Within ML-r2SCAN meta-GGA, amorphous Pt83Si8Zr9 (remark: a learned potential made the glass) is found to have a formation energy of -0.52 eV/atom.
amorphous Ti90Al10 oxide was studied in ML-r²SCAN+rVV10 (remark: a learned potential made the glass), where its formation energy equals -3.28 eV/atom.
Within ML-r²SCAN+rVV10, amorphous Ti50La40Y10 oxide (remark: a learned potential made the glass) is found to have a formation energy of -3.62 eV/atom.
Within ML-r²SCAN+rVV10, amorphous Ga13Ge37Nb50 (remark: a learned potential made the glass) is found to have a formation energy of -0.24 eV/atom.
Within ML-r²SCAN+rVV10, amorphous Hf0.72Ti0.16In0.12O1.94 (remark: a learned potential made the glass) is found to have a formation energy of -3.49 eV/atom.
amorphous Co36Mg35Hf22Si7 oxide was studied in ML-r²SCAN+rVV10 (remark: a learned potential made the glass), where its formation energy equals -2.82 eV/atom.
Within ML-r²SCAN+rVV10, amorphous Lu0.7Y0.3OxNy (N/(N+O) = 0.08) (remark: a learned potential made the glass) is found to have a formation energy of -3.56 eV/atom.
Within ML-r²SCAN+rVV10, amorphous As34Ge29Se37 (remark: a learned potential made the glass) is found to have a formation energy of -0.05 eV/atom.